Predictions of a model fitted to DFT.

At the ML-r2SCAN+rVV10 level, C₁₁H₂₁ClS₇ in P2₁ shows an average electron effective mass of 7.4 mₑ.
At the ML-r2SCAN+rVV10 level, AcBeAgTeSe2 in P1 shows an average electron effective mass of 0.65 mₑ.
According to ML-r²SCAN, NbSr₅P₅ in Pbcm has an average electron effective mass of 1.18 mₑ.
According to ML-r²SCAN, TaScO₄ in P2/c has an average electron effective mass of 2.18 mₑ.
At the ML-r2SCAN+rVV10 level, C6H17BClAs in P21 shows an average electron effective mass of 1.87 mₑ.
According to ML-r²SCAN, HgNa₆F₈ in R3̄ has an average electron effective mass of 0.83 mₑ.
According to ML-r2SCAN+U, AlFeCa₂O₅ in P2₁/m has an average electron effective mass of 17.4 mₑ.
At the ML-r2SCAN+rVV10 level, PaPdRbS₃ in Cmcm shows an average electron effective mass of 14.9 mₑ.
According to ML-HSE06 with spin-orbit coupling where it matters, over all directions, Nb₂ScO₆F in P4̄m2 has an average electron effective mass of 0.78 mₑ.
At the ML-r2SCAN+rVV10 level, PaLi₃Te₄ in P2/c shows an average electron effective mass of 16.0 mₑ.
According to ML-r²SCAN, CdHg2BiF9 in Pnna has an average electron effective mass of 0.72 mₑ.
At the ML-r2SCAN+rVV10 level, V₂Se₅ in Pnma shows an average electron effective mass of 2.16 mₑ.
At the ML-r2SCAN+rVV10 level, C₄H₉Cl₃Sn in P2₁/m shows an average electron effective mass of 1.31 mₑ.
According to ML-r²SCAN, AlZnSiN₃ in P2₁ has an average electron effective mass of 0.33 mₑ.
According to ML-r²SCAN, Sc₂MgF₈ in C2/m has an average electron effective mass of 5.6 mₑ.
At the ML-r²SCAN level, RbAgY2O4 in Cmcm shows an average electron effective mass of 0.89 mₑ.
At the ML-r2SCAN+U level, Mn2VNi2O5 in P21 shows an average electron effective mass of 3.3 mₑ.
According to ML-r2SCAN+U, VMgBaF₆ in P2₁ has an average electron effective mass of 0.55 mₑ.
At the ML-r2SCAN+U level, CaCr₂O₉Sb₂ in Pnma shows an average electron effective mass of 0.72 mₑ.
According to ML-r²SCAN, CuPbF₄ in Cm has an average electron effective mass of 11.3 mₑ.
According to ML-r²SCAN, Mg9Mn14Al2Tl14S33 in P-1 has an average electron effective mass of 1.22 mₑ.
According to ML-r²SCAN, YFO in F4̄3m has an average electron effective mass of 1.33 mₑ.
According to ML-r2SCAN+U, Ta₃HfO₉ in Cc has an average electron effective mass of 1.63 mₑ.
According to ML-r2SCAN+U+rVV10, CuRbCl₃ in C2/c has an average electron effective mass of 14.3 mₑ.
At the ML-r²SCAN level, RbAcTa2O7 in P4/mmm shows an average electron effective mass of 0.51 mₑ.
At the ML-r2SCAN+rVV10 level, C₁₀H₁₂F₂O₂In in P2₁ shows an average electron effective mass of 5.8 mₑ.
According to ML-r2SCAN+rVV10, SnScAuSeS₂ in Cmcm has an average electron effective mass of 0.42 mₑ.
At the ML-r2SCAN+rVV10 level, C₅H₁₁Cl₂NO₂IrS in P1 shows an average electron effective mass of 16.7 mₑ.
According to ML-r2SCAN+U, Cu₁₂Sc₂Te₃O₂₃ in P1̄ has an average electron effective mass of 4.7 mₑ.
According to ML-r2SCAN+rVV10, Rb₃Ge₂Br₇ in P2₁/c has an average electron effective mass of 0.74 mₑ.
At the ML-r2SCAN+rVV10 level, K₆Te₂PdI₁₂ in Pc shows an average electron effective mass of 1.43 mₑ.
At the ML-r²SCAN level, Tl₂SMnO₆ in P4/mbm shows an average electron effective mass of 1.08 mₑ.